ML estimates for known or invented materials (not calculations):

When YPd2In3 [P6/mmm] is calculated with ML-r²SCAN, the bulk modulus is 99 GPa.

When monoclinic NaCa2Co2N3 [C2/c] is calculated with ML-r²SCAN, the bulk modulus is 70 GPa.

When orthorhombic Zr2VRh5 [Pbam] is calculated with ML-r²SCAN, the bulk modulus is 207 GPa.

We ran ML-r²SCAN+rVV10 on hexagonal Pt6W2Au8SeO3 [P6_3/mmc] and found that its bulk modulus is 150 GPa.

We ran ML-r²SCAN on triclinic TbPrVPO8 [P1] and found that its bulk modulus is 119 GPa.

When monoclinic Ca2AgPd6 [C2/m] is calculated with ML-r²SCAN, the bulk modulus is 109 GPa.

We ran ML-r²SCAN on orthorhombic Mg3MoPd2 [Fmm2] and found that its bulk modulus is 99 GPa.

When orthorhombic Mg8Al2In3Fe4Co [Pmmm] is calculated with ML-r²SCAN, the bulk modulus is 63 GPa.

When hexagonal rubidium selenide (Rb2Se) [P6_3/mmc] is calculated with ML-r²SCAN+rVV10, the bulk modulus is 19 GPa.

We ran ML-r²SCAN on tetragonal Sc3TiGe2Rh18 [P4/mmm] and found that its bulk modulus is 223 GPa.

When BiCa4O(BO3)3 [Cm] is calculated with ML-r²SCAN, the bulk modulus is 90 GPa.

When orthorhombic ZnAsO3 [Pmma] is calculated with ML-r²SCAN+rVV10, the bulk modulus is 55 GPa.